# Learned estimates of DFT results for possibly hypothetical materials (not simulated directly)

Q: What does ML-r2SCAN+rVV10 give for the (100) surface plane of Ti3S3N2 [Cmcm]?
A: The surface energy σ is 0.73 J m⁻².

Q: What does ML-r²SCAN give for the (11-20) surface of YRh(BO3)2 [R-3]?
A: The surface energy σ is 1.34 J m⁻².

Task: estimate the ML-r²SCAN result for the (010) surface plane of ScF3 [Pnma].
Answer: surface energy σ 0.58 J m⁻²

Task: estimate the ML-r²SCAN result for the (120) surface plane of SnCa7Hg8O16 [C2/m].
Answer: surface energy σ 0.47 J m⁻²

Task: estimate the ML-r²SCAN result for the (111) surface plane of CoY5Se4 [Pn-3].
Answer: surface energy σ 0.89 J m⁻²

Task: estimate the ML-r²SCAN result for the (103) surface plane of Pt2NiSr2 [Immm].
Answer: surface energy σ 0.83 J m⁻²

Task: estimate the ML-r²SCAN result for the (110) surface of Ta3BN2 [Cm].
Answer: surface energy σ 2.63 J m⁻²

Task: estimate the ML-r2SCAN+U+rVV10 result for the (001) surface of CuCaO2 [Cmme].
Answer: surface energy σ 1.17 J m⁻²